At the ML-DFT (r2SCAN) level, PdCuCl2F4 in #12 shows a bandgap calculated with spin–orbit coupling (SOC) of 0.5 eV. At the ML-DFT (r2SCAN) level, PuBaAgO4 in #107 shows a bandgap calculated with spin–orbit coupling (SOC) of 0.6 eV. At the ML-DFT (r2SCAN) level, Ir3Ni2Tb in #191 (remark: 4f levels left out) shows a bandgap calculated with spin–orbit coupling (SOC) of 0.0 eV. At the ML-DFT (r2SCAN) level, V2Fe3Ge3 in Pmmm shows a bandgap calculated with spin–orbit coupling (SOC) of 0.0 eV. At the ML-DFT (r2SCAN) level, Au2Zn6Pd3 in #2 shows a bandgap calculated with spin–orbit coupling (SOC) of 0.0 eV. At the ML-hybrid DFT (HSE06) level, FeLa2S4 in #14 shows a bandgap calculated with spin–orbit coupling (SOC) of 2.1 eV. At the ML-DFT (r2SCAN) level, HfIn2Ga in Fm-3m shows a bandgap calculated with spin–orbit coupling (SOC) of 0.0 eV. At the ML-hybrid DFT (HSE06) level, ZnCdBe2Se4 in #121 shows a bandgap calculated with spin–orbit coupling (SOC) of 2.9 eV. At the ML-hybrid DFT (HSE06) level, Rb3SF in #12 shows a bandgap calculated with spin–orbit coupling (SOC) of 3.1 eV. According to ML-DFT (r2SCAN), Hf3Ti3Zn8Ge4 in Cmcm has a bandgap calculated with spin–orbit coupling (SOC) of 0.0 eV. At the ML-r2SCANh level, Cr3Gd6SrSi7O33 in #5 shows a bandgap calculated with spin–orbit coupling (SOC) of 2.9 eV. According to ML-hybrid DFT (HSE06), K10MgIn7Cu7Br5Cl35 in C2/c has a bandgap calculated with spin–orbit coupling (SOC) of 2.3 eV. At the ML-DFT (r2SCAN) level, Mg2InO4 in C2/m shows a bandgap calculated with spin–orbit coupling (SOC) of 1.8 eV. At the ML-hybrid DFT (HSE06) level, Cd4CaS5 in #119 shows a bandgap calculated with spin–orbit coupling (SOC) of 2.5 eV. According to ML-hybrid DFT (HSE06), C24H30Pb2N2O10 in #2 has a bandgap calculated with spin–orbit coupling (SOC) of 4.4 eV. At the ML-r2SCAN+rVV10 level, Gd3Po2Bi3Cl14 in #156 shows a bandgap calculated with spin–orbit coupling (SOC) of 0.9 eV. At the ML-DFT (r2SCAN) level, Rb2SiCl6O18 in #148 shows a bandgap calculated with spin–orbit coupling (SOC) of 5.7 eV. At the ML-HSE06+D3 level, Ag2GeSe2S in #123 shows a bandgap calculated with spin–orbit coupling (SOC) of 0.4 eV. At the ML-hybrid DFT (HSE06) level, V4AlTi3Sr2O16 in #146 shows a bandgap calculated with spin–orbit coupling (SOC) of 1.5 eV. At the ML-hybrid DFT (HSE06) level, Ra2GeO4 in #139 shows a bandgap calculated with spin–orbit coupling (SOC) of 3.5 eV. According to ML-DFT (r2SCAN), Rh3Pt16Ru3Sc in #44 has a bandgap calculated with spin–orbit coupling (SOC) of 0.0 eV. According to ML-DFT (r2SCAN), Al8Ni4Pd3 in #221 has a bandgap calculated with spin–orbit coupling (SOC) of 0.0 eV. At the ML-hybrid DFT (HSE06) level, LiAlSi in F-43m shows a bandgap calculated with spin–orbit coupling (SOC) of 0.4 eV. At the ML-r2SCAN+rVV10 level, Sn5CsF11 in #12 shows a bandgap calculated with spin–orbit coupling (SOC) of 3.7 eV.